These calculated values have been blurred a little, so none is exact

[approximate HSE06] monoclinic HfO2, substitutional Ta on the Hf sublattice beside In at a Hf site: fixed-charge binding energy for In_Hf(-1) + Ta_Hf(+1) → In_Hf–Ta_Hf(0) = 0.1 eV
[approximate HSE06] 3C-SiC, B_C-O_C complex: binding energy (positive if they attract) (between neutral defects) = 2.47 eV
[approximate HSE06] HfZrO4 in Pc, one C atom in place of a host O atom as a nearest neighbour of N at a site normally held by O, an ordered alloy (remark: the host may rearrange around C_O–N_O(+7); C_O–N_O(+7) may not be converged; the host may rearrange around C_O(+6); C_O(+6) may not be converged; a level of C_O–N_O may be missing): charge-conserving binding energy for C_O(+6) + N_O(+1) → C_O–N_O(+7) = 0.49 eV
[approximate r2SCAN] monoclinic ZrO2, F interstitial in the +1 charge state (remark: The r2SCAN search in 96 sites also met a path whose top is at only about 1.8 eV; The lowest form's or the saddle's largest moves, in the smaller cell and then in HSE06, add up to over 0.8 Å, so HSE06's value is less sure; At the highest saddle the closed shell isn't the lowest electronic state; If the spin changes on the way, to 2 unpaired electrons, the barrier in r2SCAN could be as low as 1.91 eV): migration barrier (within the (1 0 0) plane) = 2.48 eV
[approximate HSE06] wurtzite AlN, Li_Al-Y_Al pair: binding energy (positive if they attract) (Li_Al(-2) + Y_Al(0) → Li_Al–Y_Al(-2)) = -0.3 eV
[approximate HSE06] diamond cubic Si, sulfur atom occupying a silicon site beside a nitrogen atom occupying a silicon site: binding energy for N_Si(0) + S_Si(+1) → N_Si–S_Si(+1) = 2.4 eV
[approximate HSE06] α-quartz SiO2, 1NN complex of C occupying one O site with B occupying one Si site: binding energy of the +1 complex = 5.08 eV
[approximate HSE06] corundum (Al2O3), La_Al-O_i pair: binding energy (positive if they attract) (Fermi level at the conduction band's bottom) = 0.72 eV
[approximate HSE06] wurtzite GaN, first-neighbour pair formed by Fe substituting for Ga and C on the N sublattice: binding energy evaluated at mid-gap = 0.26 eV
[approximate HSE06] zinc-blende GaAs in F-43m, copper at a gallium site beside a C_As substitution (remark: C_As–Cu_Ga(0) may not be converged): 0/-1 level below the conduction band minimum = 1.45 eV